Estimated by a model fitted to DFT

{"compound": "C2/m TaSb2(001) on Cmcm Pd3S(001)", "method": "ML-r2SCAN+rVV10", "work of separation per unit area [J/m²]": 3.1}